Crystal  Functional  Remark  Electron tunneling barrier [eV]
Y₀.₇Nb₀.₃O₁.₈/monolayer MoS₂ insulator-semiconductor interface  ML-r2SCAN with hybrid band edges  a learned potential made the glass; this method failed a lab check  2.53
P₂O₅/InGaP₂ insulator-semiconductor interface  ML-r2SCAN with hybrid band edges  a learned potential made the glass; this method failed a lab check  4.12
amorphous NbGaO4 on GaN  ML-r2SCAN with hybrid band edges  a learned potential made the glass; this method failed a lab check  1.18
Tm₀.₉Ti₀.₁O₁.₅₅/Ga₂AsSb insulator-semiconductor interface  ML-r2SCAN with hybrid band edges  a learned potential made the glass; this method failed a lab check; 4f levels left out  2.39
Sn₀.₉Pr₀.₁O₁.₆₇N₀.₁₉/GaN insulator-semiconductor interface  ML-r2SCAN with hybrid band edges  a learned potential made the glass; this method failed a lab check; 4f levels left out  -0.89
ScO₀.₉₁N₀.₃₉/Ge insulator-semiconductor interface  ML-r2SCAN with hybrid band edges  a learned potential made the glass; this method failed a lab check  1.91
Nd₀.₆Er₀.₄O₁.₀₉N₀.₂₇/4H-SiC insulator-semiconductor interface  ML-r2SCAN with hybrid band edges  a learned potential made the glass; this method failed a lab check; 4f levels left out  -0.23
Hf₀.₆Tb₀.₄O₁.₈/4H-SiC insulator-semiconductor interface  ML-r2SCAN with hybrid band edges  a learned potential made the glass; this method failed a lab check; 4f levels left out  0.54